ML estimates for materials that may not exist (not calculations).

According to ML-r²SCAN+rVV10, BaSrTe₂ in R-3m (at 300 kelvin) has a phonon thermal conductivity κph in grains of size 100 nm of 4.6 W/(m·K).

At the ML-r²SCAN+U level, AgCuRuF6 in C2/c (at 300 K) shows a phonon thermal conductivity κph in grains of size 100 nm of 1.00 W/(m·K).